Estimated by a model fitted to DFT

{"formula": "Ba3P2O8(01-15) (R-3m) with a Ti3Al(20-21) (P63/mmc) overlayer", "xc": "ML-predicted r2SCAN+rVV10", "remark": "this method failed a lab check: work of separation", "work of separation [J/m²]": 1.64}
{"formula": "NbPd3(112) (I4/mmm) with a V2AlC(0001) (P63/mmc) overlayer", "xc": "ML-predicted r2SCAN+rVV10", "work of separation [J/m²]": 5.29}
{"formula": "Cu2O(111) (Pn-3m) with a ThRh3(111) (Pm-3m) overlayer", "xc": "ML-predicted r2SCAN+rVV10", "remark": "this method failed a lab check: work of separation", "work of separation [J/m²]": 2.76}
{"formula": "NiB(111) (Cmcm) with a Ta(100) (Im-3m) overlayer", "xc": "ML-predicted r2SCAN+rVV10", "work of separation [J/m²]": 5.87}
{"formula": "Nd2O2S(0001) (P-3m1) with a CaS(100) (Fm-3m) overlayer", "xc": "ML-predicted r2SCAN+rVV10", "work of separation [J/m²]": 0.62}
{"formula": "Cr3C(011) (Pnma) with a PaN(100) (Fm-3m) overlayer", "xc": "ML-predicted r2SCAN+rVV10", "work of separation [J/m²]": 3.45}
{"formula": "YGe(001) (Cmcm) with a Sm(0001) (P63/mmc) overlayer", "xc": "ML-predicted r2SCAN+rVV10", "work of separation [J/m²]": 2}
{"formula": "NiO(100) (Fm-3m) with a SrHg(110) (Pm-3m) overlayer", "xc": "ML-predicted r2SCAN+rVV10", "remark": "this method failed a lab check: work of separation", "work of separation [J/m²]": 0.85}
{"formula": "Ti3AlC(100) (Pm-3m) with a TaO2(110) (P42/mnm) overlayer", "xc": "ML-predicted r2SCAN+rVV10", "work of separation [J/m²]": 2.58}
{"formula": "Na3As(0001) (P63/mmc) with a SrMg(111) (Pm-3m) overlayer", "xc": "ML-predicted r2SCAN+rVV10", "remark": "this method failed a lab check: work of separation", "work of separation [J/m²]": 0.67}
{"formula": "Ca4Sb2O(001) (I4/mmm) with a BaHBr(001) (P4/nmm) overlayer", "xc": "ML-predicted r2SCAN+rVV10", "work of separation [J/m²]": 0.65}
{"formula": "Si3N4(10-10) (P31c) with a NdCd(110) (Pm-3m) overlayer", "xc": "ML-predicted r2SCAN+rVV10", "remark": "this method failed a lab check: work of separation", "work of separation [J/m²]": 2.84}
{"formula": "GaP(110) (F-43m) with a Zr3Si(110) (P42/n) overlayer", "xc": "ML-predicted r2SCAN+rVV10", "remark": "this method failed a lab check: work of separation", "work of separation [J/m²]": 2.86}
{"formula": "W(111) (Im-3m) with a Nb2AlC(0001) (P63/mmc) overlayer", "xc": "ML-predicted r2SCAN+rVV10", "work of separation [J/m²]": 5}
{"formula": "Cu2CdSiTe4(001) (I-42m) with a ZnGa2O4(100) (Fd-3m) overlayer", "xc": "ML-predicted r2SCAN+rVV10", "work of separation [J/m²]": 0.93}
{"formula": "Bi2SiO5(110) (Cmc21) with a LaAlO3(01-12) (R-3c) overlayer", "xc": "ML-predicted r2SCAN+rVV10", "work of separation [J/m²]": 1.62}
{"formula": "LaCu2(10-11) (P6/mmm) with a NbB2(11-20) (P6/mmm) overlayer", "xc": "ML-predicted r2SCAN+rVV10", "work of separation [J/m²]": 3.17}
{"formula": "Fm-3m ZrN(100) on Pm-3n V3Sb(100)", "xc": "ML-predicted r2SCAN+rVV10", "work of separation [J/m²]": 2.94}
{"formula": "V3B2(110) (P4/mbm) with a Ti(10-10) (P63/mmc) overlayer", "xc": "ML-predicted r2SCAN+rVV10", "work of separation [J/m²]": 6.03}
{"formula": "MoTe2(001) (P21/m) with a Pd2Si(11-21) (P-62m) overlayer", "xc": "ML-predicted r2SCAN+rVV10", "work of separation [J/m²]": 0.88}
{"formula": "Hf5Te4(110) (I4/m) with an ErSb(100) (Fm-3m) overlayer", "xc": "ML-predicted r2SCAN+rVV10", "work of separation [J/m²]": 0.87}
{"formula": "YH2(111) (Fm-3m) with a TiIr3(111) (Pm-3m) overlayer", "xc": "ML-predicted r2SCAN+rVV10", "work of separation [J/m²]": 2.98}
{"formula": "Cu(110) (Fm-3m) with a TaAs(001) (I41md) overlayer", "xc": "ML-predicted r2SCAN+rVV10", "work of separation [J/m²]": 3.91}
{"formula": "Pd(110) (Fm-3m) with a Ta2N(0001) (P-31m) overlayer", "xc": "ML-predicted r2SCAN+rVV10", "work of separation [J/m²]": 5.5}